Surrogate-model predictions

- cubic CaO(100)/trigonal Pr2O2S(0001) interface: ML-estimated r2SCAN+rVV10 work of separation 0.84 J/m²
- Pnma SrNbO3(010) on P-43m Cu3TaTe4(100): ML-estimated r2SCAN+rVV10 (remark: this method failed a lab check: work of separation) work of separation 1.32 J/m²
- C2/m Nb6C5(11-1) on I4/mcm Hf2Ge(211): ML-estimated r2SCAN+rVV10 work of separation 3.76 J/m²
- C2/c Nb2O5(100) on Cmcm SnSe(111): ML-estimated r2SCAN+rVV10 work of separation 0.57 J/m²
- cubic YPt3(100)/cubic TiNiSn(110) interface: ML-estimated r2SCAN+rVV10 (remark: this method failed a lab check: work of separation) work of separation 4.2 J/m²
- hexagonal Ho(10-11)/β′-NbRu(101) interface: ML-estimated r2SCAN+rVV10 work of separation 3.41 J/m²
- Pm-3m ZrIr3(100) on I4/mmm K2UO4(001): ML-estimated r2SCAN+rVV10 (remark: this method failed a lab check: work of separation) work of separation 0.92 J/m²
- orthorhombic Sb2Se3(100)/trigonal Pr2O2S(01-11) interface: ML-estimated r2SCAN+rVV10 work of separation 0.35 J/m²
- Pm-3m CoAl(100) on Fm-3m LaH2(111): ML-estimated r2SCAN+rVV10 work of separation 3.25 J/m²
- cubic Ir(111)/orthorhombic Ta5B6(010) interface: ML-estimated r2SCAN+rVV10 work of separation 6.54 J/m²
- Cmce Ga(001) on C2/m As2Te3(001): ML-estimated r2SCAN+rVV10 (remark: this method failed a lab check: work of separation) work of separation 0.52 J/m²
- fcc Pt(110)/NaTl-type LiGa(111) interface: ML-estimated r2SCAN+rVV10 work of separation 3.85 J/m²
- Pm-3m SrMg(100) on Cmme Pb2OClF(010): ML-estimated r2SCAN+rVV10 (remark: this method failed a lab check: work of separation) work of separation 0.75 J/m²
- trigonal ZrTe2(0001)/monoclinic Zn3Mo2O9(001) interface: ML-estimated r2SCAN+rVV10 (remark: this method failed a lab check: work of separation) work of separation 0.24 J/m²
- Ta(110)/TeO2(101) interface: ML-estimated r2SCAN+rVV10 (remark: this method failed a lab check: a work of adhesion's change between two substrates) work of separation 3.65 J/m²
- monoclinic Nb2O5(100)/rhombohedral La4Ti3O12(0001) interface: ML-estimated r2SCAN+rVV10 work of separation 0.97 J/m²
- L12 HfIr3(111)/cubic ScAl3(111) interface: ML-estimated r2SCAN+rVV10 work of separation 5.05 J/m²
- tetragonal Sn(101)/triclinic In4Sn3O12(001) interface: ML-estimated r2SCAN+rVV10 (remark: this method failed a lab check: work of separation) work of separation 1.17 J/m²
- antifluorite Li2O(111)/orthorhombic SrZnO2(001) interface: ML-estimated r2SCAN+rVV10 work of separation 0.98 J/m²
- RuAl(110)/GaN(11−20) interface: ML-estimated r2SCAN+rVV10 (remark: this method failed its lab check) work of separation 2.36 J/m²
- fcc Ni(110)/monoclinic TaSe3(001) interface: ML-estimated r2SCAN+rVV10 work of separation 2.39 J/m²
- rhombohedral Y2C(10-14)/δ-Ni2Si(100) interface: ML-estimated r2SCAN+rVV10 work of separation 3.51 J/m²
- hexagonal Pt2B(0001)/tetragonal WSi2(101) interface: ML-estimated r2SCAN+rVV10 work of separation 3.89 J/m²
- cubic TbHg(111)/β′-TaRu(110) interface: ML-estimated r2SCAN+rVV10 work of separation 3.17 J/m²